ML estimates for possibly hypothetical materials (not simulated directly)

ClAu4Al (211) surface [F-43m, no. 216] | ML-r2SCAN meta-GGA | mean of the two principal surface stresses (tension positive) 0.97 N/m
Hf6C [P-3m1], (01-11) surface | ML-r2SCAN meta-GGA | mean of the two principal surface stresses (tension positive) 1.86 N/m